Please note that all values here are machine-learned estimates of the indicated method's results, not actual calculations or measurements. Some random noise has been added.

What does ML-HSE06 give for the binding energy (cost of moving the two defects far apart, all species neutral) of interstitial Mo taken up by a vacancy on the Se sublattice in ZnSe? 2.1 eV.
Our ML-HSE06 estimate of the total cluster binding energy for a cluster of two Al and two Te substituted next to a vacancy in germanium (remark: all defects neutral) is 5.8 eV.
The binding energy (drop in energy from two distant neutral defects to one neutral pair) obtained with ML-HSE06 for the Na_Ge substitutional defect adjacent to a vacancy on the O sublattice in GeO2 (P3121) is 5.2 eV.
For CeO2 (Fm-3m) with one As atom in place of a host O atom sitting right next to one Mn atom in an interstitial position, the neutral complex binding energy expected from ML-HSE06 is 2.2 eV.
[ML-r2SCAN] The best-site segregation energy for S occupying one Ge site at the junction of Yb3Si5 and Ge(001) (remark: an idealized interface) is -2.5 eV.
According to ML-HSE06, the neutral-pair binding energy for a complex of a single Cu interstitial and an interstitial Cr atom at nearest-neighbour separation in bixbyite Sc2O3 equals 0.3 eV.
We report the ML-HSE06 neutral complex binding energy for one Cd atom in place of a host Si atom paired with Sc at a site normally held by Si at nearest-neighbour distance in Si3N4 as 0.0 eV.
For the work of separation of the CuZn(110)-on-K2NiF4-type Sr2TiO4(001) interface carrying S at a dose of 1.2e15 cm^-2 (remark: not checked against measurements), ML-r2SCAN yields about 0.3 J/m².
Within ML-HSE06, the binding energy (drop in energy from two distant neutral defects to one neutral pair) for an interstitial vanadium atom paired with one Co atom in place of a host Ge atom at nearest-neighbour distance in SiGe, ordered as zinc blende (the real alloy is random) comes to about 2.19 eV.
In the case of the Ru_Ge substitutional defect in the first coordination shell of substitutional Zn on the Ge site in SiGe (F-43m), the defect-pair binding energy (all species neutral, positive for attraction) from ML-HSE06 is 0.5 eV.
The short answer is that the ML-HSE06 binding energy for the 1NN complex of an interstitial Zn atom with interstitial Mn in GaP (F-43m) (remark: all defects neutral) is 1.43 eV.
At the ML-HSE06 level, the association energy (energy released on pairing, with all species neutral) for the nearest-neighbour configuration of the Cl interstitial and an extra vanadium atom between lattice sites in La2O3 (P-3m1) is 4.0 eV.
